{"formula": "BaNpMnMo3O13", "sg": "C2/c, No. 15", "xc": "ML-r2SCAN+U", "volume [Å³/atom]": 15.8}